Surrogate-model predictions

ML-r2SCAN meta-GGA predicts that interstitial Mo diffusion in θ-Al2O3 (C2/m) (charge state 0) has a migration barrier of 0.46 eV.
ML-predicted HSE06 hybrid DFT gives the Hf_B–Cu_i center in zinc-blende BAs a pair binding energy for Hf_B^+1 + Cu_i^-1 → (Hf_B-Cu_i)^0 (positive = bound) of 1.05 eV.